Machine-learning estimates, not calculations

Compound	Functional	Interface separation energy [J m-2]
Nb (110) [Im-3m] on top of YPt$_2$ (110) [Fd-3m]	surrogate r2SCAN+rVV10	3.98
Ta$_2$N (0001) [P-31m] on top of NiSb (0001) [P6$_3$/mmc]	surrogate r2SCAN+rVV10	4.45